Machine-learning estimates, not calculations

{"compound": "wurtzite AlN", "space_group": "P63mc", "system": "P on N's site next to Zr on Al's site", "method": "ML-predicted hybrid DFT (HSE06)", "pair binding energy (energy cost of separating the pair) for (P(N)-Zr(Al))^{0} from P(N)^{0} + Zr(Al)^{0} [eV]": 0.28}
{"compound": "4H-silicon carbide", "space_group": "P63mc, no. 186", "system": "C-site Te adjacent to a Si vacancy", "method": "surrogate hybrid DFT (HSE06)", "pair binding energy (energy cost of separating the pair) for (Te(C)-V(Si))^{+} from Te(C)^{2+} + V(Si)^{-} [eV]": 4.67}
{"compound": "C", "space_group": "Fd-3m", "system": "Te on C's site next to interstitial N", "method": "estimated hybrid DFT (HSE06)", "remark": "shallow levels aren't counted", "acceptor ionization energy (-/0) [eV]": 4.44}
{"compound": "tin monoxide", "space_group": "P4/nmm, no. 129", "system": "interstitial Pd diffusion, tetragonal, q=+2", "method": "ML-predicted DFT (r2SCAN)", "migration barrier [eV]": 0.93}
{"compound": "gallium antimonide", "system": "interstitial Zr diffusion, q=+1", "method": "ML-estimated DFT (r2SCAN)", "migration barrier [eV]": 1.66}
{"compound": "IGZO", "space_group": "P2/m, no. 10", "system": "O-site Si adjacent to Ga-site Zr, alloy in an ordered configuration", "method": "ML-predicted hybrid DFT (HSE06)", "pair binding energy (energy cost of separating the pair) for p-type limit, E_F = E_v [eV]": -2.64}
{"compound": "Sc2O3", "space_group": "Ia-3", "system": "As migration by the interstitial mechanism, bixbyite, charge -1", "method": "estimated DFT (r2SCAN)", "migration barrier [eV]": 1.27}
{"compound": "ferroelectric orthorhombic hafnia", "system": "Hf-site Ca adjacent to a Cu interstitial", "method": "ML-estimated hybrid DFT (HSE06)", "pair binding energy (energy cost of separating the pair) for (Ca(Hf)-Cu(i))^{-} from Ca(Hf)^{2-} + Cu(i)^{+} [eV]": 0.66}
{"compound": "disilicon dinitride oxide", "space_group": "Cmc21, no. 36", "system": "interstitial Ru diffusion, orthorhombic, q=+1", "method": "ML-predicted hybrid DFT (HSE06)", "migration barrier [eV]": 0.65}
{"compound": "Ga2O3", "space_group": "C2/m", "system": "Pt migration by the interstitial mechanism, β-phase, charge +4", "method": "ML-predicted DFT (r2SCAN)", "migration barrier [eV]": 1.66}
{"compound": "GaN", "space_group": "P63mc", "system": "Mo migration by the vacancy mechanism, wurtzite, on Ga's site, paired with a vacancy of Ga, charge 0", "method": "estimated DFT (r2SCAN)", "migration barrier [eV]": 2.91}
{"compound": "HfZrO4", "space_group": "Pc", "system": "Br on O's site next to a vacancy of Hf, an ordered alloy", "method": "surrogate hybrid DFT (HSE06)", "pair binding energy (energy cost of separating the pair) for neutral defects [eV]": 6.35}